Estimates from a network trained on simulations for possibly hypothetical materials:

Ag2CdPb in Cmcm / ML-r²SCAN+rVV10 / crystal density 10.6 g cm⁻³
Ag<sub>16</sub>Mg<sub>7</sub>PdSi<sub>8</sub>Se<sub>24</sub>S<sub>8</sub> in #8 / ML-r²SCANh / crystal density 4.67 g cm⁻³
HfTiSnC in P-3m1 / ML-r2SCAN / crystal density 9.2 g cm⁻³
FeTcP in #62 / ML-r2SCAN / crystal density 8.72 g cm⁻³
HfGaZn<sub>2</sub> in #216 / ML-r2SCAN / crystal density 9.8 g cm⁻³
Sc<sub>2</sub>Ga<sub>2</sub>BO in #139 / ML-r2SCAN / crystal density 4.93 g cm⁻³
HfRu<sub>11</sub> in #12 / ML-r2SCAN / crystal density 12.8 g cm⁻³
CdSn<sub>2</sub>Sb<sub>2</sub> in #160 / ML-r²SCAN+rVV10 / crystal density 6.55 g cm⁻³
Ba<sub>6</sub>Te<sub>3</sub>SBr<sub>2</sub> in #216 / ML-r²SCAN+rVV10 / crystal density 4.81 g cm⁻³
Zn<sub>16</sub>Hf<sub>7</sub>TiO<sub>32</sub> in #12 / ML-r²SCANh / crystal density 6.89 g cm⁻³
As7Se11 in P-3m1 / ML-r²SCAN+rVV10 / crystal density 5.47 g cm⁻³
Ti<sub>9</sub>Mo<sub>3</sub>AuCN<sub>12</sub> in #221 / ML-PBEsol / crystal density 7.22 g cm⁻³